These calculated values have been blurred a little, so none is exact.

We consider Mg substituting for Al neighboring C substituting for O in α-Al$_{2}$O$_{3}$, for which the approximate HSE06 hybrid DFT binding energy (positive if they attract) (C_O(-1) + Mg_Al(-1) → C_O–Mg_Al(-2)) is about -0.9 eV.
The short answer is that the approximate HSE06 hybrid DFT transition level below conduction band (+2/+1) for Mg on Si's site next to a vacancy of C in 4H-SiC (P63mc) (remark: at or just beyond a band edge in HSE06) is 3.29 eV.
For the segregation energy from the bulk of the a-Ti$_{0.50}$(Si,Ge)0.50/Si$_{0.5}$Ge$_{0.5}$ junction with Si replaced by Se at site 1 of the amorphous layer (neighbors: 4 Ti + 3 Si, sample 4), approximate HSE06 + spin-orbit coupling yields about -2.19 eV.
For interstitial hydrogen at the interface of GaP grown on (001)-oriented silicon (incorporated dose: 1.69x10^14 at/cm2), the energy relative to the main interface site (as an interstitial, in the interior of Si) at the approximate HSE06 hybrid DFT level of theory is 0.13 eV.
